Calculated results with some random noise added

approximate HSE06 predicts that a nearest-neighbor pair of Hf in place of one Al atom and substitutional B on the Al sublattice in wurtzite AlN has a binding energy at E_F = the conduction band's bottom of 0.63 eV.

approximate HSE06 predicts that a complex of S in place of one O atom and an extra, interstitial O atom in monoclinic HfO2 (remark: S_O–O_i(+6) has rearranged away from the named sites; S_O–O_i(+6) may not be converged; S_O–O_i(+4) has rearranged away from the named sites) has a transition level above valence band (+6/+4) of 0.93 eV.

approximate r2SCAN gives Te migration by the vacancy mechanism in SiC in F-43m (3C, on Si's site, paired with a vacancy of Si, charge +1, unpaired electrons: 1) a hopping barrier for long-range diffusion (in all three dimensions) of 5.76 eV.